According to ML-r2SCAN+rVV10 with HSE06 band edges, monolayer PdSe2 on Pd(110) (remark: this method failed a lab check) has a Schottky barrier Φn of 1.1 eV. At the ML-DFT-r2SCAN level, the (213) facet of ZrGa₃ (space group I4/mmm) shows a vacuum work function of 4.1 eV. According to ML-r2SCAN+rVV10, Al₂Mg₄SrTe₂S₆ (space group P1̄) has a predicted Eg of 2.9 eV. At the ML-DFT-r2SCAN level, YbNi4Cd (space group F-43m) shows a plasma frequency ωp of 3.2 eV. According to ML-DFT-HSE06, the (103) surface of ZnZr2WO8 (space group I-42m) (from the bulk band edges) has a valence band maximum below the vacuum level of 8.5 eV. At the ML-DFT-r2SCAN level, AuIrZn₈Ho₂ (space group P2₁/m) shows an electrical resistivity at 300 K of 38 μΩ·cm. According to ML-DFT-r2SCAN, the (100) facet of V-phase AlSc₂Si₂ has a vacuum work function of 4.2 eV. According to ML-DFT-r2SCAN, Ni₅Na₃Ge₉As₁₀ (space group R3m) has a bulk elastic modulus of 69 GPa. At the ML-r2SCAN with HSE06's shift level, non-crystalline Ag₃₁In₃As₃₂Se₃₄ (at.%) (remark: a learned potential made the glass; this method failed a lab check) shows a predicted Tauc gap of 0.7 eV. At the ML-r2SCAN+rVV10 level, non-crystalline Si₀.₇₇Al₀.₂₃O₁.₆₄N₀.₁₆ (remark: a learned potential made the glass) shows a mass density ρm of 2.4 g/cm³. At the ML-r2SCAN+rVV10 level, BL O₃SeI₇ (remark: this method failed a lab check) shows a separation energy per unit area of 0.25 J/m2. According to ML-DFT-r2SCAN, YSi on O-terminated diamond(001) has an interface energy per unit area of -4.6 J/m2. According to ML-DFT-r2SCAN, the (210) facet of Cr₅In₂Ge₂BRh₃ (space group P4̄3m) has a vacuum work function of 4.3 eV. At the ML-r2SCAN with hybrid band edges level, the interface between amorphous Ta₀.₇Ge₀.₃O₂.₃₅ and 4H-SiC (remark: a learned potential made the glass; this method failed a lab check) shows a conduction-band edge of Ta₀.₇Ge₀.₃O₂.₃₅ above that of 4H-SiC of 0.6 eV. According to ML-r2SCAN+rVV10, tetragonal PrOCl(001) with a cubic BP(110) overlayer (remark: this method failed a lab check) has a work of separation per unit area of 0.2 J/m2. According to ML-r2SCAN+rVV10, the (102̄) facet of Na₄P₂O₈·4H₂O (space group P2₁/c) has a valence band maximum below the vacuum level of 5.7 eV. According to ML-r2SCAN+rVV10 with HSE06 band edges, the hexagonal NdGa₂(0001)/hexagonal WS₂(0001) interface (remark: this method failed a lab check; 4f levels left out) has a Schottky barrier Φn of 0.5 eV. At the ML-HSE06 + spin-orbit coupling level, the AlGaAs (Al content 93.75%)/InGaAs (In content 37.5%) interface, pseudomorphic on InP(001) (remark: this method failed a lab check) shows a conduction-band edge of In₀.₃₇₅Ga₀.₆₂₅As above that of Al₀.₉₃₇₅Ga₀.₀₆₂₅As of -0.6 eV. According to ML-r2SCAN+U, the (112̄0) facet of IrMnBaO₆ (space group P312) (from the bulk band edges) has a valence band maximum below the vacuum level of 5.9 eV. According to ML-DFT-PBEsol, Nb₂N (space group P3̄1m) has an electrical resistivity at 300 K of 29 μΩ·cm. At the ML-r2SCAN+rVV10 level, rhombohedral GaF₃(112̄0) with a cubic BaNbO₃(100) overlayer, lattice match 2 (remark: this method failed a lab check) shows a work of separation per unit area of 1.9 J/m2. At the ML-r2SCAN+rVV10 with HSE06 band edges level, trigonal SrMg₂As₂(101̄1) on a cubic LaAlO₃(110) substrate, lattice match 2 shows a valence-band edge of SrMg₂As₂ above that of LaAlO₃ of 3.6 eV. According to ML-DFT-HSE06, an In-on-Cd substitution in Cd₃SiO₅ (space group P4/nmm) (remark: further charges may be stable) has a donor level (+/0) above Ev of 2.5 eV. According to ML-r2SCAN with HSE06 band edges, a Re-on-Mo substitution in Mo₂Ba₃O₉ (space group R3̄c) (remark: further charges may be stable) has a donor level (+/0) above Ev of 3.2 eV.